Surrogate-model predictions

Task: estimate the ML-r2SCAN result for the +2 state of Ca in interstitial configuration in WS2 [P63/mmc] (bulk 2H).
Answer: migration barrier 1.4 eV

Task: estimate the ML-HSE06 result for interstitial Li diffusion in InGaAs2 [P-4m2] (ordered zinc-blende, charge +1).
Answer: hopping barrier for long-range diffusion 0.47 eV

Q: What does surrogate r2SCAN give for Ta-site Cl with an adjacent Ta vacancy in rock-salt TaC?
A: The energy barrier for diffusion (excluding formation) is 4.58 eV.

Task: estimate the ML-r2SCAN result for I(i) in charge state +1 in wurtzite AlN.
Answer: energy barrier for diffusion (excluding formation) 1.55 eV

Task: estimate the ML-r2SCAN result for the +2 state of diffusing C interstitials in Si3N4 (β-phase).
Answer: migration barrier 1.01 eV

Q: What does estimated r2SCAN give for the +1 state of N on the O site paired with a O vacancy in ZrO2 [P42/nmc] (tetragonal)?
A: The migration barrier is 1.12 eV.

Q: What does estimated r2SCAN give for interstitial copper diffusion in ZnO [P63mc] (wurtzite, charge +2)?
A: The diffusion barrier is 0.6 eV.

Q: What does ML-estimated HSE06 give for interstitial N atoms with charge -3 in HfO2 [Pca21] (polar orthorhombic)?
A: The rate-limiting migration barrier is 1.3 eV.

Task: estimate the ML-predicted HSE06 result for the Cr interstitial carrying total charge +1 in cubic BN.
Answer: migration barrier 1.76 eV

Task: estimate the ML-predicted r2SCAN result for Cr_C bound to a nearest-neighbour C vacancy, q = +1 in SiC [F-43m] (3C).
Answer: migration barrier 6.04 eV

Task: estimate the ML-r2SCAN result for the Sc_Ga–V_Ga complex carrying total charge +1 in GaSb (zinc-blende).
Answer: kinetic barrier to long-range diffusion 1.74 eV

Q: What does ML-HSE06 give for substitutional Sn on the Ca sublattice diffusing with a Ca vacancy carrying total charge -2 in fluorite CaF2?
A: The migration barrier is 2.08 eV.

Task: estimate the ML-estimated r2SCAN result for vacancy-mediated Ta_Ga (V_Ga partner) [-3] in Ga2O3 (β-phase).
Answer: activation energy for migration 2.5 eV

Q: What does estimated r2SCAN give for O_int [-2] in Ge [Fd-3m] (diamond-cubic)?
A: The migration energy is 1.33 eV.

Task: estimate the ML-HSE06 result for W(i)(+6) in α-Al2O3.
Answer: energy barrier for diffusion (excluding formation) 4.9 eV

Task: estimate the ML-estimated r2SCAN result for the Pd interstitial in the 0 charge state in YF3 (orthorhombic).
Answer: migration enthalpy 0.8 eV

Q: What does surrogate r2SCAN give for Hf interstitial, q = +4 in ZnS (zinc-blende)?
A: The energy barrier for diffusion (excluding formation) is 1.84 eV.

Q: What does surrogate r2SCAN give for Ge_Zn + V_Zn complex, q = 0 in zinc-blende ZnSe?
A: The migration barrier is 1.75 eV.

Q: What does ML-r2SCAN give for substitutional P on the Ta sublattice diffusing with a Ta vacancy in WC-type TaN?
A: The migration energy is 3.71 eV.

Q: What does ML-r2SCAN give for the -1 state of In-site Nb with an adjacent In vacancy in In2O3 (bixbyite)?
A: The migration barrier is 3.1 eV.

Task: estimate the estimated HSE06 result for the interstitial Se atom with charge +2 in BeO (wurtzite).
Answer: migration barrier 2.21 eV

Q: What does surrogate r2SCAN give for Ni_Ga with a neighbouring V_Ga in charge state 0 in GaAs [F-43m] (zinc-blende)?
A: The migration enthalpy is 2.28 eV.

Q: What does surrogate r2SCAN give for Co-site O with an adjacent Co vacancy in Co (hcp)?
A: The diffusion barrier is 0.77 eV.

Q: What does ML-estimated r2SCAN give for C substituting O and migrating via a O vacancy [-2] in rutile GeO2?
A: The diffusion barrier is 3.61 eV.